ML estimates for known or invented materials (not calculations):

- BaLaMg2U3Mn in P1, No. 1: ML-r2SCAN meta-GGA K/G 1.66